Surrogate-model predictions

Task: estimate the estimated hybrid DFT (HSE06) result for the B_N–Fe_B center in h-boron nitride in P6₃/mmc (remark: shallow levels aren't counted).
Answer: transition level above valence band (+1/0) 1.59 eV

Task: estimate the estimated hybrid DFT (HSE06) result for Ge on Al's site next to In on Al's site in alpha-Al2O3 in R-3c (remark: shallow levels aren't counted).
Answer: transition level above valence band (-1/-3) 7.67 eV

Q: What does ML-estimated hybrid DFT (HSE06) give for the Re_Si–Cᵢ center in zircon (ZrSiO₄) (remark: shallow levels aren't counted)?
A: The transition level above valence band (+3/+2) is 2.46 eV.

Q: What does surrogate DFT (r2SCAN) give for Be migration by the vacancy mechanism in CaF2 in Fm-3m (fluorite-type, on Ca's site, paired with a vacancy of Ca, charge -2)?
A: The migration barrier is 1.42 eV.

Q: What does ML-predicted hybrid DFT (HSE06) give for the P_O–Kᵢ center in wurtzite beryllium monoxide (remark: shallow levels aren't counted)?
A: The transition level above valence band (0/-2) is 9.1 eV.

Q: What does ML-predicted hybrid DFT (HSE06) give for diffusion of yttrium-site manganese via yttrium vacancies in yttrium oxide fluoride in R-3m (rhombohedral, 4- charge state)?
A: The migration barrier is 2.83 eV.

Q: What does ML-hybrid DFT (HSE06) give for the Ta_Ge–Cᵢ center in alpha-quartz germanium(IV) oxide (remark: shallow levels aren't counted)?
A: The transition level above valence band (+1/-1) is 3.94 eV.

Task: estimate the estimated DFT (r2SCAN) result for migration of the hafnium interstitial in tin(II) oxide in P4/nmm (tetragonal, 4+ charge state).
Answer: migration barrier 1.31 eV

Q: What does surrogate hybrid DFT (HSE06) give for La on Si's site next to interstitial Cl in diamond cubic Si in Fd-3m?
A: The binding energy (positive if they attract) (La_Si(+1) + Cl_i(+1) → La_Si–Cl_i(+2)) is 0.78 eV.

Task: estimate the surrogate hybrid DFT (HSE06) result for S on As's site next to interstitial vanadium (V, which isn't a vacancy) in zinc-blende GaAs in F-43m.
Answer: binding energy (positive if they attract) (S_As(+1) + vanadium_i(0) + e⁻ → S_As–vanadium_i(0)) 0.45 eV

Q: What does ML-predicted hybrid DFT (HSE06) give for the Na_In–Oᵢ center in CuAu-I ordered GaInAs₂ in P-4m2 (ordered mixed crystal) (remark: shallow levels aren't counted)?
A: The transition level above valence band (-1/-2) is 0.33 eV.

Task: estimate the ML-DFT (r2SCAN) result for diffusion of carbon-site tantalum via carbon vacancies in carborundum in F-43m (3C, 2+ charge state).
Answer: migration barrier 6.24 eV